Estimates, from a fitted model

ML-estimated bandgap [eV]
Rb2K4Fe2O5 is 2.15
Sr(GaS2)2 is 3.98
Zn0.01Ga0.99P0.98S0.02 is 2.26
K0.96Cu0.04HgCeS3 is 2.33
Al0.1Cd0.97Sb0.03Te0.9 is 1.42
Lu0.9In0.1H3 is 2.27
Hf2N2S (P63/mmc) is 3.13
Ni0.1Mg0.97Ga1.94O4 is 4.80
NaGa(ClO3)4 is 6.76
KGdGeO4 is 5.24
CuSnHgS3 is 1.07
Cs2MnGeS4 is 2.88
Ba0.99Sr0.01Ga2SnSe6 is 2.10
NdRbSe4Ge is 2.29
Sn3Te4PBr is 0.88
AlCrS3 is 1.57
Cs2Li5HoZnSe6 is 2.88
Cs2P2PtS6 is 2.10
Rb1.5Ag0.5HgSnSe4 is 1.67
Cd0.58Hg0.42Se is 0.76
Ba0.2Sr1.8LaAg5S6 (C2/m) is 2.01
Ca1.96Ba0.04GaO4 (I4/mmm) is 3.69
B4.222C0.9S0.1 is 2.21
CuSbPbS1.35Se1.65 is 1.02
Li2GeSeO6 is 4.89
Yb3Bi6Pt4Se18 is 0.48
Ga2Fe3PdSe3S4 is 0.86
Ba2MgGe2S7 is 3.20
CsGaGeS4 is 3.47
Y6Ge3I5 is 0.36
KSr2I5 is 4.82
Ge2Bi0.04Sb1.96Te2Se3 is 0.72